ML estimates for known or invented materials (not first-principles results).

ML-r²SCAN run on Al2O7Si2 [P-1, no. 2] (remark: without LO-TO splitting) finished: top zone-centre optical mode = 1112 cm^-1
ML-r2SCAN with hybrid band edges run on amorphous Sr2In2O5 on GaN (remark: a learned potential made the glass; this method failed a lab check) finished: electron injection barrier = -0.4 eV
ML-r2SCAN+rVV10 run on 61.3Bi2O3-29SnO2-9.7ZnO glass (mol%) (remark: a learned potential made the glass) finished: formation energy per atom = -1.4 eV atom⁻¹
ML-r²SCAN run on amorphous Co73B14Al13 (remark: a learned potential made the glass; the modulus is about 15% above a fully relaxed glass's) finished: Young modulus = 165 GPa
ML-r²SCAN run on platinum rhodium oxide (PtRhO2) [P63/mmc, no. 194], (10-12) slab finished: E_surf = 1.5 J/m²
ML-r2SCAN+U run on B3CrSe6 [P-1] finished: K_0 = 23 GPa
ML-r2SCAN+rVV10 with HSE06 band edges run on I4/mmm Ba4As2O(001) on P42/mnm SnO2(110), fit 4 finished: valence band offset E_v(film) − E_v(substrate) = 3.3 eV
ML-r2SCAN+rVV10 run on film of tetragonal CoPt(100) on cubic Cs2PtCl6(111) (remark: this method failed a lab check) finished: interfacial work of separation = 0.9 J/m²